ML-r²SCAN predicts that amorphous SiO2/HfO2 with a dipole layer of Al oxide (remark: a learned potential made the glass; this method failed a lab check; the HfO2 is largely crystalline) has a threshold shift of 0.20 V.
ML-r²SCAN gives a-SiO2/a-HfO2 (oxide layer: 50% Bi + 50% Ge) (remark: a learned potential made the glass; this method failed a lab check; the HfO2 is largely crystalline) a threshold shift of -0.49 V.
ML-r²SCAN predicts that a-SiO2/a-HfO2 (oxide layer: 75% Tb + 25% Mg) (remark: a learned potential made the glass; this method failed a lab check; the HfO2 is largely crystalline) has a threshold shift of -0.41 V.
ML-r²SCAN predicts that a-SiO2/a-HfO2 (oxide layer: 75% La + 25% P) (remark: a learned potential made the glass; this method failed a lab check; the HfO2 is largely crystalline) has a threshold shift of -0.56 V.